Surrogate-model predictions

* cubic YPo (100) on a cubic Y2Ti2O7 (100) substrate: estimated r²SCAN+rVV10 (remark: this method failed a lab check: work of separation) interface separation energy 1.21 J m⁻²
* Pnma ZrGe(001) on Pm-3n Mo3Si(111): estimated r²SCAN+rVV10 interface separation energy 3.53 J m⁻²
* orthorhombic Ir2Si (001) on a M'-GdTaO4 (010) substrate: estimated r²SCAN+rVV10 (remark: this method failed a lab check: work of separation) interface separation energy 0.96 J m⁻²
* β-In2S3 (001) on a cubic SrTiO3 (100) substrate: estimated r²SCAN+rVV10 interface separation energy 1.01 J m⁻²
* I4/mmm TiAl3(112) on P4/mbm Hf3Si2(110): estimated r²SCAN+rVV10 interface separation energy 3.46 J m⁻²
* orthorhombic Ta5B6 (010) on a L12 CuAu3 (110) substrate: estimated r²SCAN+rVV10 interface separation energy 3.32 J m⁻²
* pyrite-type PdSb2 (100) on a hexagonal NbN (10-12) substrate: estimated r²SCAN+rVV10 interface separation energy 2.72 J m⁻²
* cubic TaC (100) on a half-Heusler TmNiSb (110) substrate: estimated r²SCAN+rVV10 (remark: this method failed a lab check: work of separation) interface separation energy 1.94 J m⁻²
* cubic Fe (110) on a hexagonal TaB2 (10-12) substrate: estimated r²SCAN+rVV10 interface separation energy 4 J m⁻²
* cubic ScB12 (100) on a D88 Ti5Si3 (10-10) substrate: estimated r²SCAN+rVV10 interface separation energy 4.93 J m⁻²
* AlB2-type YbSi2 (11-20) on a B2 ErMg (100) substrate: estimated r²SCAN+rVV10 interface separation energy 2.45 J m⁻²
* pyrite-type PtAs2 (100) on a cubic KCl (100) substrate: estimated r²SCAN+rVV10 interface separation energy 0.24 J m⁻²
* cubic RuAl (111) on a hexagonal BN (0001) substrate: estimated r²SCAN+rVV10 (remark: this method failed a lab check: work of separation) interface separation energy 0.86 J m⁻²
* MoSi2-type TaNi2 (001) on a monoclinic TaON (100) substrate: estimated r²SCAN+rVV10 (remark: this method failed a lab check: work of separation) interface separation energy 1.78 J m⁻²
* cubic YPt3 (100) on a tetragonal AgLaOS (102) substrate: estimated r²SCAN+rVV10 (remark: this method failed a lab check: work of separation) interface separation energy 1.87 J m⁻²
* fcc Cu (100) on a tetragonal Zr2Ni (211) substrate: estimated r²SCAN+rVV10 interface separation energy 3.58 J m⁻²